Estimated by a model fitted to DFT

estimated r2SCAN+rVV10 predicts that hexagonal TaSi2(0001) on rhombohedral Y6WO12(10-11) (remark: this method failed a lab check: work of separation) has a W_sep of 1.89 J/m2.

estimated r2SCAN+rVV10 predicts that tetragonal NiSi3P4(100) on hexagonal BN(0001) has a W_sep of 0.24 J/m2.

estimated r2SCAN+rVV10 predicts that tetragonal Ba4Sb2O(001) on orthorhombic InS(100) has a W_sep of 0.87 J/m2.

estimated r2SCAN+rVV10 gives Pm-3m ScPd3(111) on Fm-3m CaS(100) (remark: this method failed a lab check: work of separation) a W_sep of 1.16 J/m2.

estimated r2SCAN+rVV10 predicts that Fd-3m Ti2C(100) on Fm-3m NaBr(100) (remark: this method failed a lab check: work of separation) has a W_sep of 0.52 J/m2.

estimated r2SCAN+rVV10 gives rhombohedral BiI3(0001) on trigonal HfS2(0001) a W_sep of 0.2 J/m2.

estimated r2SCAN+rVV10 predicts that Fm-3m ZrC(100) on Fm-3m ScSb(100) has a W_sep of 1.06 J/m2.

estimated r2SCAN+rVV10 predicts that face-centered cubic Au(100) on orthorhombic Nb2C(100) has a W_sep of 3.4 J/m2.